Estimated by a model fitted to DFT

{"compound": "zircon-type ZrSiO4", "system": "interstitial beryllium atom neighboring a chlorine-on-oxygen substitution", "method": "ML-DFT-HSE06", "pairing energy for Cl_O[-] + Be_i[0] → (Cl_O–Be_i)[-] (> 0 is attractive) [eV]": 0.52}
{"compound": "cubic GaAs", "system": "zirconium-on-gallium substitution neighboring a zirconium-on-gallium substitution", "method": "estimated DFT-HSE06", "pairing energy for Zr_Ga[+] + Zr_Ga[+] → (Zr_Ga–Zr_Ga)[2+] (> 0 is attractive) [eV]": -0.25}
{"compound": "wurtzite GaN", "space_group": "P63mc", "system": "Al on Ga's site next to Ta on Ga's site", "method": "ML-DFT-HSE06", "pairing energy for Al_Ga[0] + Ta_Ga[0] → (Al_Ga–Ta_Ga)[0] (> 0 is attractive) [eV]": 0.03}
{"compound": "cubic diamond (C)", "system": "interstitial potassium atom neighboring a substitutional boron impurity", "method": "ML-estimated DFT-HSE06", "pairing energy for neutral defects (> 0 is attractive) [eV]": 6.54}
{"compound": "anatase TiO2", "space_group": "I41/amd", "system": "In on Ti's site next to S on O's site", "method": "ML-predicted DFT-HSE06", "remark": "shallow levels aren't counted", "(7+/5+) CTL above the VBM [eV]": 1.24}
{"compound": "CaF2", "space_group": "Fm-3m", "system": "interstitial nitrogen atom neighboring a boron-on-calcium substitution", "method": "ML-DFT-HSE06", "pairing energy for B_Ca[+] + N_i[-] → (B_Ca–N_i)[0] (> 0 is attractive) [eV]": 2.33}
{"compound": "monoclinic ZrO2", "space_group": "P2_1/c", "system": "interstitial lithium atom neighboring a tungsten-on-zirconium substitution", "method": "estimated DFT-HSE06", "pairing energy for Fermi level at the host's own trapped hole's level (> 0 is attractive) [eV]": -0.1}
{"compound": "2H-WSe2", "space_group": "P63/mmc", "system": "P on W's site next to interstitial H", "method": "ML-DFT-HSE06", "pairing energy for P_W[-] + H_i[+] → (P_W–H_i)[0] (> 0 is attractive) [eV]": 1.06}
{"compound": "diamond-cubic Ge", "system": "ruthenium diffusing interstitially, neutral charge state", "method": "estimated DFT-HSE06", "migration barrier [eV]": 0.73}
{"compound": "quartz (SiO2)", "space_group": "P3_221", "system": "interstitial copper atom neighboring a calcium-on-silicon substitution", "method": "estimated DFT-HSE06", "pairing energy for Ca_Si[2-] + Cu_i[+] → (Ca_Si–Cu_i)[-] (> 0 is attractive) [eV]": 2.92}
{"compound": "h-BN", "space_group": "P63/mmc", "system": "Re on B's site next to interstitial Cr", "method": "ML-DFT-HSE06", "pairing energy for Re_B[0] + Cr_i[+] → (Re_B–Cr_i)[+] (> 0 is attractive) [eV]": 1.89}
{"compound": "wurtzite AlN", "space_group": "P63mc", "system": "Ag on Al's site next to Mg on Al's site", "method": "surrogate DFT-HSE06", "pairing energy for p-type limit, E_F = E_v (> 0 is attractive) [eV]": 0.25}